Estimates from a network trained on simulations for possibly hypothetical materials (not simulated directly).

Within ML-r2SCAN meta-GGA, RaSm2Te4 (Pnma) is found to have a G of 20.0 GPa.

Within ML-r2SCAN meta-GGA, the (331) surface plane of cubic GeAl₇ (No. 225) is found to have a surface energy per unit area of 0.90 J/m2.

Within ML-r2SCAN meta-GGA, orthorhombic Be₈B₂Cl₅F₁₇ (No. 25) is found to have a formation energy from the elements of -2.99 eV per atom.

Within ML-r2SCAN meta-GGA, trigonal Sc₂ON₂H₂ (No. 164) (remark: without LO-TO splitting) is found to have a highest optical phonon frequency at Γ of 3442 cm^-1.